Estimates for ideal, clean interfaces

ML-r2SCAN+rVV10 run on SrH2(001) grown on cubic ZnS(110) finished: work of separation = 0.73 J/m2